(012) monoclinic PdYYb3 surface in P2_1/m by ML-r²SCAN → work function 3.02 eV
Al3Sc(111) in contact with Mg-terminated KMgF3(001) (cubic perovskite type) by ML-r²SCAN+rVV10 with HSE06 band edges → n-type Schottky barrier 3.83 eV